Na2Mg6(CO3)7 in P-3c1 was studied in ML-r2SCAN, where its elastic constant C11 equals 215 GPa.